Values estimated by a neural network for real and hypothetical materials (not calculations).

[ML-r²SCAN+rVV10] cubic cadmium sulfide (110) on a Ba₂ZnN₂ (110) substrate, coincidence cell 2 (remark: this method failed a lab check): work of separation = 0.95 J/m^2
[ML-r²SCAN+rVV10] monoclinic alumina (100) on a tungsten diphosphide (010) substrate (remark: this method failed a lab check): work of separation = 0.36 J/m^2